Rough figures, taken from calculations and perturbed at random.

The E$_{b}$ (Fermi energy at the conduction band edge, > 0 is attractive) that approximate hybrid DFT (HSE06) assigns to Fe incorporated on the Ga sublattice complexed with Sn incorporated on the Ga sublattice in wurtzite GaN is about 0.58 eV.
With approximate DFT (r2SCAN), the E$_{b}$ (Si$_{Hf}^{0}$ + Zr$_{Hf}^{0}$ → (Si$_{Hf}$–Zr$_{Hf}$)$^{0}$, > 0 is attractive) for Si incorporated on the Hf sublattice complexed with Zr incorporated on the Hf sublattice in baddeleyite-type HfO$_{2}$ is about -0.2 eV.
For reference, the approximate hybrid DFT (HSE06) interfacial segregation energy relative to bulk GaN for an interstitial chlorine atom at the interface of Al$_{0.25}$Ga$_{0.75}$N grown on (0001)-oriented GaN (2D concentration of 2.85×10¹⁴ atoms per cm²) (remark: a nearly equal site gives another shift) is -0.1 eV.
Evaluating the energy barrier for migration within the (0 0 1) plane for Fe$_{i}$ diffusion in MoS$_{2}$ (P6$_{3}$/mmc, bulk 2H, net charge 0, unpaired electrons: 2) (remark: By the program's test, r2SCAN's top is a crossing of two electronic states, and not a smooth saddle; In r2SCAN, at the highest saddle, 1.0 electrons are in levels that lie above the host's conduction edge or under 0.15 eV below it, so they may be the host's, and the defect may not hold this charge there) with approximate hybrid DFT (HSE06) gives about 0.87 eV.
In the case of Al replacing Ge or Si at the interface between Si$_{0.5}$Ge$_{0.5}$ and the Si(111) substrate (2D concentration of 1.95×10¹⁴ atoms per cm²) (remark: the alloy is an ordered stand-in), the energy for Si-site substitution in the third atomic layer of Si with respect to the main interfacial site from approximate DFT (r2SCAN) is 0.2 eV.
[approximate r2SCAN (VASP, relaxed)] The change in electron barrier height (ΔΦ$_{B}$,n) for S_Ge at the a-Ti$_{0.50}$Ge$_{0.50}$/Ge contact (sample 2, plane 2, site 4, neighbours: 1 Ti, 4 Ge) is about -0.3 eV.
Property: ΔE$_{m}$ ([0 0 1] direction); system: interstitial vanadium diffusion in SiO$_{2}$ (P3$_{2}$21, α-quartz, doubly positive, unpaired electrons: 3); approximate hybrid DFT (HSE06) value: about 0.14 eV.
The conduction band offset (ScAuSn relative to Sb$_{2}$Se$_{3}$) for F-43m ScAuSn(110) on Pnma Sb2Se3(100), according to approximate r2SCAN+rVV10 with HSE06 band edges, is about -0.3 eV.
For the energy of an interstitial at the interface relative to the main interface site for the Ge/Si$_{0.25}$Ge$_{0.75}$(001) heterojunction with H incorporated interstitially at the interface (2D concentration of 1.59×10¹⁴ atoms per cm²) (remark: the alloy is an ordered stand-in), the approximate hybrid DFT (HSE06) value is 0.0 eV.
The approximate DFT (r2SCAN) number for the upper limit on E$_{mig}$ for 3D diffusion of Si migration by the interstitial mechanism in La2O3 (P-3m1, hexagonal, charge +4) (remark: The lowest form's or the saddle's largest moves, in the smaller cell and then in HSE06, add up to over 0.8 Å, so HSE06's value is less sure) is about 3.3 eV.
For Cl in an interfacial interstitial site of the Ge-on-Si(111) heterostructure (2D concentration of 1.95×10¹⁴ atoms per cm²) (remark: another sort of site lies lower), the segregation energy from bulk Ge expected from approximate hybrid DFT (HSE06) is about 0.00 eV.
The metastable ε(−/2−) − E$_{v}$ obtained with approximate DFT (r2SCAN) for Sc on Hf's site next to Ta on Hf's site in HfZrO4 (Pc, an ordered alloy) is 4.57 eV.
For Nb incorporated on the Mo sublattice complexed with a vacancy on the S sublattice in molybdenite (MoS$_{2}$) (P6$_{3}$/mmc), approximate hybrid DFT (HSE06) gives the ε(−/2−) − E$_{v}$ as about 1.19 eV.
For the ε(−/3−) − E$_{v}$ of Mg on Ti's site next to Na on Sr's site in tetragonal SrTiO3 (I4/mcm) (remark: sensitive to the host's soft mode; the perfect host can distort, which the reference lacks; the host may rearrange around Mg_Ti–Na_Sr(-1)), approximate DFT (r2SCAN) yields 0.06 eV.
The value we adopt for the approximate DFT (r2SCAN) segregation energy from bulk Ge of Ge on (110) Si with In substitution for either Ge or Si at the interface (2D concentration of 1.59×10¹⁴ atoms per cm²) is about -0.06 eV.
Evaluating the ΔE relative to the closest pair (lowest found, q = +2, d = 4.44 Å) for Cl incorporated on the S sublattice complexed with F incorporated on the S sublattice in molybdenite (MoS$_{2}$) (P6$_{3}$/mmc) (remark: Cl_S–F_S(+2) has its parts in two layers) with approximate DFT (r2SCAN) gives about 0.63 eV.
The approximate hybrid DFT (HSE06) number for the E$_{c}$ − ε(3+/2+) of interstitial H complexed with interstitial N in monoclinic HfO$_{2}$ (remark: H_i–N_i can rearrange into a lower defect) is about 4.08 eV.
The approximate r2SCAN+rVV10 with HSE06 band edges result for the valence band offset (RbNdSe$_{2}$ relative to CaMoO$_{4}$) of RbNdSe$_{2}$(0001) grown on CaMoO$_{4}$(112) (remark: 4f levels left out) is 4.43 eV.
